Estimated by a model fitted to DFT

* tetragonal Sr<sub>2</sub>Nb<sub>5</sub>O<sub>9</sub>(001)/cubic ScSb(100) junction: ML-r2SCAN+rVV10 work of separation 1.46 J/m²
* orthorhombic Hf<sub>3</sub>AlN(001)/cubic LaSn<sub>3</sub>(111) junction: ML-r2SCAN+rVV10 work of separation 2.39 J/m²
* Fd-3m NdPt2(100) on P6/mmm LaZn5(10-10): ML-r2SCAN+rVV10 work of separation 3.14 J/m²
* cubic Ir<sub>3</sub>Ge<sub>7</sub>(100)/cubic TiC(100) junction: ML-r2SCAN+rVV10 work of separation 2.01 J/m²
* full-Heusler Co<sub>2</sub>FeAl(110)/hexagonal InGaO<sub>3</sub>(11-20) junction: ML-r2SCAN+rVV10 (remark: this method failed a lab check: work of separation) work of separation 1.85 J/m²
* P6/mmm ThNi2(0001) on Pm-3n W(111): ML-r2SCAN+rVV10 work of separation 5.93 J/m²
* tetragonal Ni<sub>3</sub>P(110)/cubic CoSi<sub>2</sub>(110) junction: ML-r2SCAN+rVV10 work of separation 3.12 J/m²
* rhombohedral RbSmSe<sub>2</sub>(0001)/monoclinic As<sub>2</sub>S<sub>3</sub>(010) junction: ML-r2SCAN+rVV10 work of separation 0.32 J/m²
* cubic NiAl(110)/tetragonal NbPd<sub>3</sub>(101) junction: ML-r2SCAN+rVV10 work of separation 3.87 J/m²
* P-3m1 Nd2O3(01-11) on Fdd2 PdF4(110): ML-r2SCAN+rVV10 work of separation 2.86 J/m²
* P63/mmc Ti(10-10) on I41/amd SrCu2O2(100): ML-r2SCAN+rVV10 (remark: this method failed a lab check: work of separation) work of separation 3.09 J/m²
* Pm-3m KMgH3(100) on F-43m GaP(100): ML-r2SCAN+rVV10 work of separation 0.98 J/m²
* orthorhombic YSi(001)/face-centered cubic Ag(100) junction: ML-r2SCAN+rVV10 work of separation 1.85 J/m²
* Rh(001) on TaN(110) (rock salt structure): ML-r2SCAN+rVV10 (remark: this method has passed no lab check, and failed one on pairs that react) work of separation 5.23 J/m²
* monoclinic BaBiO<sub>3</sub>(010)/tetragonal AlInAs<sub>2</sub>(100) [zincblende (110)] junction: ML-r2SCAN+rVV10 work of separation 2.18 J/m²
* tetragonal TiSb<sub>2</sub>(112)/tetragonal CuAu(110) junction: ML-r2SCAN+rVV10 work of separation 1.93 J/m²